{"compound": "SrCa₂BeTe₄", "space_group": "R-3m, no. 166", "method": "ML-DFT-r2SCAN", "shear modulus [GPa]": 19.0}
{"compound": "Sc₂RuB₆", "space_group": "Pbam, no. 55", "method": "ML-DFT-r2SCAN", "plasma frequency [eV]": 1.79}
{"compound": "ScCoGa₃", "space_group": "P-1, no. 2", "method": "ML-DFT-r2SCAN", "estimated band gap [eV]": 0.00}
{"compound": "CsSmGeS₄", "space_group": "P2₁2₁2₁, no. 19", "method": "ML-r²SCAN and r²SCAN+rVV10", "electronic permittivity": 4.47}
{"compound": "Sr2Mo6P5", "space_group": "I4/mmm", "system": "(103) surface", "method": "ML-DFT-PBEsol", "surface energy [J/m2]": 1.39}
{"compound": "Ac₄Be₃O₉", "space_group": "P2₁2₁2₁, no. 19", "method": "ML-DFT-HSE06", "electronic permittivity": 3.67}
{"compound": "BaTiO3/LaScO3 on KTaO3(001)", "method": "an ML model of a dielectric-dependent hybrid + SOC", "remark": "this method failed a lab check", "hole barrier from the first layer into the second [eV]": 0.23}
{"compound": "Cd₃CoCl₈", "space_group": "R-3m, no. 166", "system": "T/K = 300", "method": "ML-r²SCAN+U+rVV10", "isotopically pure lattice thermal conductivity [W/(m K)]": 2.51}